A fitted model's guesses for real and hypothetical materials (not calculations)

ML-r2SCAN+rVV10 gives amorphous Zr38Ti27Mg22Pb13 oxide (remark: a learned potential made the glass) an elastic modulus of 107 GPa.